{"compound": "PbBi2FeO6", "space_group": "R3", "method": "ML-r2SCAN+U and HSE06", "hydrostatic d coefficient magnitude [pC/N]": 23.52}
{"compound": "Ba2MgBi2", "space_group": "Cmc21", "method": "ML-r2SCAN+rVV10 and r2SCAN", "hydrostatic d coefficient magnitude [pC/N]": 7.48}
{"compound": "Bi2Te3 (dibismuth tritelluride)", "space_group": "Cc", "method": "ML-r2SCAN+rVV10 and r2SCAN", "hydrostatic d coefficient magnitude [pC/N]": 7.14}
{"compound": "CsGe3TaO9", "space_group": "P-6c2", "method": "ML-r2SCAN", "hydrostatic d coefficient magnitude [pC/N]": 0.00}
{"compound": "half-Heusler LiAlSi", "method": "ML-r2SCAN", "hydrostatic d coefficient magnitude [pC/N]": 0.02}
{"compound": "YInV2O8", "space_group": "I-4m2", "method": "ML-r2SCAN", "hydrostatic d coefficient magnitude [pC/N]": 0.02}
{"compound": "CuGaGeS4", "space_group": "I-4", "method": "ML-r2SCAN", "hydrostatic d coefficient magnitude [pC/N]": 0.02}
{"compound": "SrGaAlO4", "space_group": "C2", "method": "ML-r2SCAN", "hydrostatic d coefficient magnitude [pC/N]": 6.47}
{"compound": "Ca2NbZrO6", "space_group": "Pc", "method": "ML-r2SCAN and HSE06", "hydrostatic d coefficient magnitude [pC/N]": 1.59}
{"compound": "Zr3O3N2", "space_group": "Cm", "method": "ML-r2SCAN", "hydrostatic d coefficient magnitude [pC/N]": 1.37}
{"compound": "FeRuPO6", "space_group": "P42nm", "method": "ML-r2SCAN+U and HSE06", "hydrostatic d coefficient magnitude [pC/N]": 0.58}
{"compound": "Zn2Sn2AsP3", "space_group": "C2", "method": "ML-r2SCAN+rVV10 and r2SCAN", "hydrostatic d coefficient magnitude [pC/N]": 0.28}
{"compound": "SiSeO", "space_group": "Ima2", "method": "ML-r2SCAN+rVV10 and r2SCAN", "hydrostatic d coefficient magnitude [pC/N]": 2.21}
{"compound": "Ag2GeSe2S", "space_group": "Cmc21", "method": "ML-r2SCAN+rVV10 and r2SCAN", "hydrostatic d coefficient magnitude [pC/N]": 2.27}
{"compound": "CaB2N6", "space_group": "Fmm2", "method": "ML-r2SCAN", "hydrostatic d coefficient magnitude [pC/N]": 2.96}
{"compound": "Ho3CuGeS7", "space_group": "P63", "method": "ML-r2SCAN", "hydrostatic d coefficient magnitude [pC/N]": 16.79}